Surrogate-model predictions

Q: What does ML-estimated r2SCAN give for O_N bound to a nearest-neighbour N vacancy in charge state 0 in AlN (P63mc) (wurtzite)?
A: The activation energy for migration is 4.92 eV.